HfNb on amorphous ZrO2 / ML-DFT (r2SCAN) (remark: a learned potential made the glass) / rigid work of separation 4.10 J/m2
amorphous ZrO2/crystalline Mo3WN4 interface / ML-DFT (r2SCAN) (remark: a learned potential made the glass) / rigid work of separation 2.41 J/m2
amorphous ZrO2/Sr3Cu interface / ML-DFT (r2SCAN) (remark: a learned potential made the glass) / rigid work of separation 2.88 J/m2
amorphous ZrO2/AlHf interface / ML-DFT (r2SCAN) (remark: a learned potential made the glass) / rigid work of separation 3.16 J/m2
TaTi on amorphous Al2O3 with 7 O/nm² between them / ML-DFT (r2SCAN) (remark: a learned potential made the glass) / rigid work of separation 2.21 J/m2
amorphous Al2O3/crystalline MoWMg2 interface / ML-DFT (r2SCAN) (remark: a learned potential made the glass) / rigid work of separation 2.31 J/m2
largely disordered Sc3Ir on amorphous HfO2 with 4.5 O/nm² between them / ML-DFT (r2SCAN) (remark: a learned potential made the glass) / rigid work of separation 4.10 J/m2
amorphous ZrO2/Ag3Sc interface / ML-DFT (r2SCAN) (remark: a learned potential made the glass) / rigid work of separation 2.44 J/m2
amorphous ZrO2/crystalline RhW interface, with 2 interfacial O atoms per nm² / ML-DFT (r2SCAN) (remark: a learned potential made the glass) / rigid work of separation 3.01 J/m2
amorphous Al2O3/Lu3Fe interface / ML-DFT (r2SCAN) (remark: a learned potential made the glass) / rigid work of separation 3.64 J/m2
crystalline Mo3Ta on amorphous ZrO2 / ML-DFT (r2SCAN) (remark: a learned potential made the glass) / rigid work of separation 2.99 J/m2
amorphous HfSiO4/V interface / ML-DFT (r2SCAN) (remark: a learned potential made the glass) / rigid work of separation 2.49 J/m2